ML estimates for known or invented materials:

compound  symmetry  theory  result
Pd₆PH₂ (011) surface  Pmma  ML-RPBE  nitrogen adsorption energy calculated with the RPBE functional 0.9 eV
TcNi₂AtRu₃ (011̄1) surface  P3̄m1  ML-DFT-r2SCAN  energy of adsorption of OOH (r²SCAN meta-GGA) 3.5 eV
INi₃Ga₂ (0001) surface  P6₃/mmc  ML-DFT-r2SCAN  energy of adsorption of CH₃ (r²SCAN meta-GGA) 1.1 eV
intermetallic ZrZn₆Sn₄ (022̄1) surface  R3̄m  ML-DFT-r2SCAN  H adsorption energy (r2SCAN) -0.2 eV